Estimates for ideal, clean interfaces

Ga2Se3(010) on a BaB2Se6(001) substrate by ML-estimated r2SCAN+rVV10 => work of separation 0.29 J/m²